Predictions of a model fitted to DFT for real and hypothetical materials.

Q: What does ML-r2SCAN with HSE06 band edges give for a ScNi/Ge(111) Schottky contact (remark: this method failed a lab check)?
A: The barrier height ΦBn is 0.32 eV.

Task: estimate the ML-r2SCAN with HSE06 band edges result for TiNi3 on AlSb(110) (remark: this method failed a lab check).
Answer: barrier height ΦBn 0.88 eV

Task: estimate the ML-r2SCAN with HSE06 band edges result for a Gd/6H-SiC(0001) Schottky contact (remark: this method failed a lab check; 4f levels left out).
Answer: barrier height ΦBn 0.87 eV

Q: What does ML-r2SCAN with HSE06 band edges give for a TiB/InAlP2(001) Schottky contact (remark: this method failed a lab check)?
A: The barrier height ΦBn is 1.02 eV.

Task: estimate the ML-r2SCAN with HSE06 band edges result for a HfW2/α-Ga2O3(0001) Schottky contact (remark: this method failed a lab check).
Answer: barrier height ΦBn 0.15 eV

Task: estimate the ML-r2SCAN with HSE06 band edges result for Mo5Si3 on Ga2AsP(001) (remark: this method failed a lab check).
Answer: barrier height ΦBn 1.08 eV

Task: estimate the ML-r2SCAN with HSE06 band edges result for a CoGa3/ZnO(10-10) Schottky contact (remark: this method failed a lab check).
Answer: barrier height ΦBn -0.08 eV

Q: What does ML-r2SCAN with HSE06 band edges give for an Ir2Si/β-Ga2O3(-201) Schottky contact (remark: this method failed a lab check)?
A: The barrier height ΦBn is 0.12 eV.

Q: What does ML-r2SCAN with HSE06 band edges give for YPd3 on F-terminated diamond(111) (remark: this method failed a lab check)?
A: The barrier height ΦBn is 0.52 eV.

Q: What does ML-r2SCAN with HSE06 band edges give for a ZrNi3/H-terminated diamond(111) Schottky contact (remark: this method failed a lab check)?
A: The barrier height ΦBn is 4.20 eV.

Task: estimate the ML-r2SCAN with HSE06 band edges result for a ZrRu2/AlGaN2(0001) Schottky contact (remark: this method failed a lab check).
Answer: barrier height ΦBn 1.12 eV

Task: estimate the ML-r2SCAN with HSE06 band edges result for Ti2AlN on β-Ga2O3(100) (remark: this method failed a lab check).
Answer: barrier height ΦBn -0.08 eV

Task: estimate the ML-r2SCAN with HSE06 band edges result for a CrB2/CdZnTe2(001) Schottky contact (remark: this method failed a lab check).
Answer: barrier height ΦBn 0.71 eV

Task: estimate the ML-r2SCAN with HSE06 band edges result for a TiAl/GaN(0001) Schottky contact (remark: this method failed a lab check).
Answer: barrier height ΦBn 0.54 eV

Task: estimate the ML-r2SCAN with HSE06 band edges result for PtSb on BeTe(001) (remark: this method failed a lab check).
Answer: barrier height ΦBn 1.98 eV

Task: estimate the ML-r2SCAN with HSE06 band edges result for VNi2Ga on diamond(001) (remark: this method failed a lab check).
Answer: barrier height ΦBn 4.12 eV

Q: What does ML-r2SCAN with HSE06 band edges give for a ScCo/AlN(000-1) Schottky contact (remark: this method failed a lab check)?
A: The barrier height ΦBn is 1.74 eV.

Task: estimate the ML-r2SCAN with HSE06 band edges result for a CrSi/Si(100) Schottky contact (remark: this method failed a lab check).
Answer: barrier height ΦBn 0.59 eV

Q: What does ML-r2SCAN with HSE06 band edges give for a TiTe/CdSe(0001) Schottky contact (remark: this method failed a lab check)?
A: The barrier height ΦBn is -0.43 eV.

Task: estimate the ML-r2SCAN with HSE06 band edges result for a Ta2AlC/Ge(110) Schottky contact (remark: this method failed a lab check).
Answer: barrier height ΦBn 0.36 eV

Task: estimate the ML-r2SCAN with HSE06 band edges result for a Ni3Si/ZnSe(110) Schottky contact (remark: this method failed a lab check).
Answer: barrier height ΦBn 0.87 eV

Q: What does ML-r2SCAN with HSE06 band edges give for a Sr5Ge3/AlN(0001) Schottky contact (remark: this method failed a lab check)?
A: The barrier height ΦBn is 1.87 eV.

Task: estimate the ML-r2SCAN with HSE06 band edges result for a Pt7Cu/In2AsP(001) Schottky contact (remark: this method failed a lab check).
Answer: barrier height ΦBn 0.04 eV

Q: What does ML-r2SCAN with HSE06 band edges give for a Tm/c-BN(110) Schottky contact (remark: this method failed a lab check; 4f levels left out)?
A: The barrier height ΦBn is 3.16 eV.